Learned estimates of DFT results for known or invented materials

Crystal, Space group, Functional, Real relative permittivity (n² − k²) at 633 nm
La3Ni8Ga, R3m, ML-r2SCAN, 3.1